At the ML-r²SCAN+rVV10 level, Na2Zr(BO3)2 [R-3m, rhombohedral] shows a density of states effective mass for electrons of 1.26 m_0.